About these data: all values are estimated by a machine-learned model of the named method and are neither calculated nor measured. Some random noise has been added.

Entry for an interstitial vanadium atom placed at the YIn₃-on-Ge (111) interface (remark: an idealized interface): ML-estimated r2SCAN meta-GGA segregation energy (negative when the best interface site is more stable than a site inside the semiconductor) = -1.8 eV.
For one Zn atom in an interstitial position at the buried interface of LaIr₂-covered Si (110) (remark: an idealized interface), the best-site segregation energy (interface minus semiconductor interior) at the ML-estimated r2SCAN meta-GGA level of theory is -2.7 eV.
Within ML-estimated r2SCAN meta-GGA, the segregation energy (final minus initial energy as the dopant leaves the semiconductor interior for the best interface site) for the a-Ta₀.₇Ga₀.₃O₂.₂/Si (100) heterointerface hosting interstitial Pt (remark: an idealized interface; a learned potential made the glass) comes to -1.6 eV.
Note that the ML-estimated r2SCAN meta-GGA energy of segregation (dopant at the optimal interface site minus dopant in the semiconductor) for one N atom in an interstitial position at the Ca₅Ge₃/Ge (100) interface (remark: an idealized interface) is -3.8 eV.
The short answer is that the ML-estimated r2SCAN meta-GGA interfacial segregation energy (energy at the preferred interface site, taking the semiconductor interior as zero) for the Se-on-Si substitution at the HfGe/Si (111) interface (remark: an idealized interface) is -2.04 eV.
For a system consisting of interstitial Mo at the buried interface of Er₅Si₃-covered Ge (111) (remark: an idealized interface), the ML-estimated r2SCAN meta-GGA interface segregation energy is about -3.59 eV.
The predicted segregation energy (negative when the best interface site is more stable than a site inside the semiconductor) for the N interstitial at the interface that Ge (111) forms with W (bcc) (remark: an idealized interface), using ML-estimated r2SCAN meta-GGA, is -2.0 eV.
For substitutional Bi on the Si site at the interface of Si (111) with an overlayer of YIn (remark: an idealized interface), the ML-estimated r2SCAN meta-GGA dopant segregation energy is -1.8 eV.
The ML-estimated r2SCAN meta-GGA data give the segregation energy (minimum dopant energy over interface sites minus its energy within the semiconductor) for a single Hf interstitial at the Si (111) face beneath a layer of NiGe (MnP type) (remark: an idealized interface) as about -2.1 eV.
